Surrogate-model predictions

ML-r2SCAN+rVV10 predicts that the interface between lithium(110) and rhenium diboride (10−10) (remark: this method has passed no lab check, and failed one on pairs that react) has a work of separation (WoS) of 2.99 J m-2. ML-r2SCAN+rVV10 gives Fm-3m Al(100) on Pnma PdGe(011) a work of interfacial separation of 1.99 J m-2. ML-r2SCAN+rVV10 predicts that a B2 YAg(111)/orthorhombic Ba5Sb4(201) junction (remark: this method failed a lab check: work of separation) has a work of interfacial separation of 1.46 J m-2. ML-r2SCAN+rVV10 gives Pmn21 AgCu2PS4(010) on Pmn21 Cu2MgSiS4(010) a work of interfacial separation of 0.76 J m-2. ML-r2SCAN+rVV10 gives an orthorhombic dicalcium silicate (110)/orthorhombic CaNb2O4(011) junction a work of interfacial separation of 1.32 J m-2. ML-r2SCAN+rVV10 gives a tetragonal dinickel boride (101)/cubic lithium telluride (111) junction (remark: this method failed a lab check: work of separation) a work of interfacial separation of 1.21 J m-2. ML-r2SCAN+rVV10 predicts that a monoclinic Ta2Se3(10-1)/monoclinic Pd7Se2(100) junction has a work of interfacial separation of 1.11 J m-2. ML-r2SCAN+rVV10 gives a body-centered tetragonal indium(101)/trigonal SrMg2N2(0001) junction (remark: this method failed a lab check: work of separation) a work of interfacial separation of 0.88 J m-2. ML-r2SCAN+rVV10 gives a cubic scandium dodecaboride (110)/cubic YNiBi(110) junction (remark: this method failed a lab check: work of separation) a work of interfacial separation of 2.58 J m-2. ML-r2SCAN+rVV10 gives a tetragonal barium titanate (210)/hexagonal SrIn2P2(10-10) junction a work of interfacial separation of 0.71 J m-2. ML-r2SCAN+rVV10 gives P6/mmm BaAg5(10-10) on R-3m RbNdSe2(0001) (remark: this method failed a lab check: work of separation) a work of interfacial separation of 0.46 J m-2. ML-r2SCAN+rVV10 predicts that a L12 ScRh3(110)/α-Al(100) junction has a work of interfacial separation of 5.2 J m-2. ML-r2SCAN+rVV10 gives P42/mnm ZnSb2O6(100) on P4/nmm LaOCl(001) a work of interfacial separation of 0.33 J m-2. ML-r2SCAN+rVV10 gives I4/mcm Cr5B3(112) on R-3m RbLaO2(0001) (remark: this method failed a lab check: work of separation) a work of interfacial separation of 0.8 J m-2. ML-r2SCAN+rVV10 predicts that a hexagonal magnesium(10-10)/tetragonal Ti4O5(101) junction has a work of interfacial separation of 2.06 J m-2. ML-r2SCAN+rVV10 gives P63/mmc Os(10-10) on R-3m Ti5Al2C3(0001) a work of interfacial separation of 5.74 J m-2. ML-r2SCAN+rVV10 gives a cubic potassium selenide (110)/tetragonal Si3Ge(112) [diamond structure (110)] junction a work of interfacial separation of 0.87 J m-2. ML-r2SCAN+rVV10 predicts that a rhombohedral In6WO12(11-20)/CsCl-type thallium chloride (110) junction has a work of interfacial separation of 0.75 J m-2. ML-r2SCAN+rVV10 predicts that a cubic barium telluride (100)/cubic cesium lead chloride (100) junction has a work of interfacial separation of 0.47 J m-2. ML-r2SCAN+rVV10 predicts that I4/mmm TiH2(101) on R-3c LaCuO3(11-20) has a work of interfacial separation of 3.51 J m-2. ML-r2SCAN+rVV10 gives Fm-3m Al(100) on R-3m NaYS2(0001) (remark: this method failed a lab check: work of separation) a work of interfacial separation of 0.28 J m-2. ML-r2SCAN+rVV10 predicts that a fcc lead(111)/cubic cadmium selenide (110) junction (remark: this method failed a lab check: work of separation) has a work of interfacial separation of 0.5 J m-2. ML-r2SCAN+rVV10 gives a cubic calcium(100)/cubic scandium monosulfide (100) junction a work of interfacial separation of 0.79 J m-2. ML-r2SCAN+rVV10 gives a cubic nickel monoaluminide (111)/β′-TaRu(101) junction a work of interfacial separation of 4.13 J m-2. ML-r2SCAN+rVV10 predicts that a cubic FeNi3(100)/tetragonal mercuric iodide (001) junction (remark: this method failed a lab check: work of separation) has a work of interfacial separation of 1.52 J m-2. ML-r2SCAN+rVV10 gives Cmce Ga(001) on Fm-3m TiC(100) a work of interfacial separation of 1.97 J m-2. ML-r2SCAN+rVV10 gives a bcc sodium(111)/antifluorite potassium telluride (111) junction (remark: this method failed a lab check: work of separation) a work of interfacial separation of 0.38 J m-2. ML-r2SCAN+rVV10 gives a hexagonal NbAu2(11-20)/cubic trimolybdenum silicide (110) junction a work of interfacial separation of 4.21 J m-2. ML-r2SCAN+rVV10 predicts that an orthorhombic iridium monosilicide (011)/orthorhombic iron diphosphide (001) junction (remark: this method failed a lab check: work of separation) has a work of interfacial separation of 2.92 J m-2. ML-r2SCAN+rVV10 predicts that Pm-3n Mo3Si(110) on I-42d CuInS2(101) (remark: this method failed a lab check: work of separation) has a work of interfacial separation of 3 J m-2. ML-r2SCAN+rVV10 predicts that a trigonal zirconium ditelluride (0001)/AlB2-type ThNi2(10-11) junction has a work of interfacial separation of 1.32 J m-2. ML-r2SCAN+rVV10 predicts that a hexagonal rhenium(10-10)/tetragonal TiGa3(112) junction has a work of interfacial separation of 3.9 J m-2.